{"compound": "Ca9B3Sb2AsN6", "space_group": "P2/m", "system": "neutral N vacancy (V_{N}), nitrogen chemical potential at its upper limit", "method": "ML-r²SCAN+rVV10", "formation energy [eV]": 4.64}
{"compound": "GaSb/InAs0.25P0.75 on AlSb(001)", "method": "ML-HSE06 with spin–orbit coupling", "remark": "this method failed a lab check", "conduction-band edge of InAs0.25P0.75 above that of GaSb [eV]": -0.50}
{"compound": "Tl2PdF4", "space_group": "P-3m1", "system": "temp. 300 K", "method": "ML-r2SCAN", "isotopically pure lattice thermal conductivity [W/mK]": 0.69}
{"compound": "Cs3B6H12Se4Br", "space_group": "P63mc", "method": "ML-r2SCAN", "static k value": 5.65}
{"compound": "Ba2GeP2N6", "space_group": "C2221", "method": "ML-r2SCAN", "static k value": 12.9}
{"compound": "ZrSiTe/ML ZrSe2", "method": "ML-r²SCAN+rVV10 with HSE06 band edges", "remark": "this method failed a lab check", "barrier height ΦBn [eV]": 0.28}
{"compound": "Zn3Co2SiS8", "space_group": "P-4", "method": "ML-r2SCAN", "B0 [GPa]": 62}
{"compound": "Si0.92Zr0.08O0.36N1.09 glass", "method": "ML-r²SCAN+rVV10", "remark": "a learned potential made the glass", "mass per unit volume [g cm⁻³]": 3.17}